| Formula | Theory | Remark | n-SBH [eV] |
|---|---|---|---|
| hexagonal Nb<sub>3</sub>Se<sub>4</sub>(10-10)/tetragonal CuBSe<sub>2</sub>(103) contact | ML-r2SCAN+rVV10 with HSE06 band edges | this method failed a lab check | 1.46 |
| cubic titanium nitride (100)/monoclinic strontium metaniobate (101) contact | ML-r2SCAN+rVV10 with HSE06 band edges | this method failed a lab check | 0.21 |
| cubic cobalt(111)/trigonal SrMg<sub>2</sub>Sb<sub>2</sub>(0001) contact | ML-r2SCAN+rVV10 with HSE06 band edges | this method failed a lab check | 0.32 |
| cubic aluminum(110)/rhombohedral IGZO(11-20) contact | ML-r2SCAN+rVV10 with HSE06 band edges | this method failed a lab check | -0.19 |
| hexagonal Ti<sub>2</sub>AlC(0001)/orthorhombic AlGaN<sub>2</sub>(100) [wurtzite (11-20)] contact, coincidence cell 2 | ML-r2SCAN+rVV10 with HSE06 band edges | this method failed a lab check | 1.46 |
| cubic PrHg(110)/cubic rubidium chloride (100) contact | ML-r2SCAN+rVV10 with HSE06 band edges | this method failed a lab check; 4f levels left out | 0.81 |
| cubic copper(111)/cubic germanium(100) contact | ML-r2SCAN+rVV10 with HSE06 band edges | this method failed a lab check | 0.65 |
| orthorhombic CaAg(010)/monoclinic alumina(100) contact | ML-r2SCAN+rVV10 with HSE06 band edges | this method failed a lab check | 0.96 |
| Pnma IrSi(010) on Fm-3m NaF(100) | ML-r2SCAN+rVV10 with HSE06 band edges | this method failed a lab check | 3.32 |
| trigonal platinum ditelluride (0001)/cubic magnesium oxide (100) contact, coincidence cell 2 | ML-r2SCAN+rVV10 with HSE06 band edges | this method failed a lab check | 4.66 |
| hexagonal YGa<sub>2</sub>(11-20)/tetragonal copper aluminum ditelluride (001) contact | ML-r2SCAN+rVV10 with HSE06 band edges | this method failed a lab check | 1.52 |
| Pm-3m ScPd3(111) on Cmce P(010) | ML-r2SCAN+rVV10 with HSE06 band edges | this method failed a lab check | 0.21 |
| cubic molybdenum(110)/cubic lithium antimonide (111) contact | ML-r2SCAN+rVV10 with HSE06 band edges | this method failed a lab check | 0.27 |
| P6/mmm AlB2(10-12) on P-4m2 InGaP2(112) [zincblende (110)], fit 3 | ML-r2SCAN+rVV10 with HSE06 band edges | this method failed a lab check | 0.83 |
| cubic NbIr<sub>3</sub>(100)/trigonal CaIr<sub>2</sub>P<sub>2</sub>(10-10) contact | ML-r2SCAN+rVV10 with HSE06 band edges | this method failed a lab check | 0.48 |
| hexagonal V<sub>2</sub>GaC(0001)/gallium selenide (0001) [P6<sub>3</sub>/mmc] contact | ML-r2SCAN+rVV10 with HSE06 band edges | this method failed a lab check | 1.01 |